Learned estimates of DFT results for materials that may not exist (not calculations)

Formula; Symmetry; Case; Method; Result
LaScO3; Pnma; -; ML-DFT (r2SCAN); r2SCAN-BTE orientationally averaged lattice thermal conductivity at room temperature in the isotopically pure limit 5.1 W/(m K)
HLuO2; P2_1/m; -; ML-DFT (r2SCAN); r2SCAN-BTE orientationally averaged lattice thermal conductivity at room temperature in the isotopically pure limit 8.6 W/(m K)
Ge3O4; P21/c; at 300 K; ML-r2SCAN+rVV10; isotopically pure lattice thermal conductivity 12.5 W/(m K)
MgPt3O6; Cmmm; temperature: 300; ML-DFT (r2SCAN); r2SCAN-BTE orientationally averaged lattice thermal conductivity at room temperature in the isotopically pure limit 33 W/(m K)